Machine-learned estimates follow: all values approximate what the named method would give, and none is a calculation or measurement. Some random noise has been added.

The predicted dopant segregation energy (positive if the dopant prefers the semiconductor interior to every interface site) for an extra Ag atom between lattice sites in the interfacial region of Ca/Si(111) (remark: an idealized interface), using ML-predicted r2SCAN, is about -2.9 eV.
Method: ML-predicted r2SCAN; property: best-site segregation energy; structure: TaGe2 on Si(001) with one Sn atom in place of a host Si atom at the interface (remark: an idealized interface); value: -0.8 eV.
The entry for an interstitial Cu atom at the amorphous Al0.8Y0.2O1.5/Ge(001) interface (remark: an idealized interface; a learned potential made the glass) records the ML-predicted r2SCAN interfacial dopant segregation energy as -1.2 eV.
For the Hf5Ge3/Si(110) interface with the Se-on-Si substitution (remark: an idealized interface), we find the ML-predicted r2SCAN interfacial segregation energy (energy at the preferred interface site, taking the semiconductor interior as zero) to be about -2.54 eV.
For reference, the ML-predicted r2SCAN bulk-to-interface segregation energy for Ni at an interstitial site placed at the ZrSi2 (C49)-on-SiGe(001) interface (remark: an idealized interface) is about -2.0 eV.
With exchange and correlation described by ML-predicted r2SCAN, the bulk-to-interface segregation energy for the In-on-Si substitution at the SiGe3(001) face beneath a layer of amorphous Y0.9Hf0.1O1.55 (remark: an idealized interface; a learned potential made the glass) is about -0.1 eV.
The ML-predicted r2SCAN value of the segregation energy (best interface site versus semiconductor bulk, negative values favour pile-up) for an interface between Ca2N and Si(111) containing Sn substituting for Si (remark: an idealized interface) is about -0.2 eV.
Going by ML-predicted r2SCAN, the bulk-to-interface segregation energy for interstitial Mo at the Si(111) face beneath a layer of Sr (remark: an idealized interface) should be -1.98 eV.
We consider interstitial Cl at the buried interface of YB2 (relaxed from COD 1510853)-covered Si(111) (remark: an idealized interface), for which the ML-predicted r2SCAN dopant segregation energy is -3.9 eV.
Note on a single Mn interstitial at the ZrVSi/Si(001) interface (remark: an idealized interface): energy of segregation (dopant at the optimal interface site minus dopant in the semiconductor) with ML-predicted r2SCAN is -2.44 eV.
In this work, the interfacial segregation energy (energy at the preferred interface site, taking the semiconductor interior as zero) for an interface between amorphous Zr0.9Y0.1O1.95 and Si(001) containing a substitutional Be atom (remark: an idealized interface; a learned potential made the glass) at the ML-predicted r2SCAN level is about -0.7 eV.
